Estimates, from a fitted model

So the ML-estimated elastic constant C33 of HoCoNi2B2 is 282 GPa.

Cr6Ga8W has a room-temperature ML-estimated elastic constant C33 of 212 gigapascals.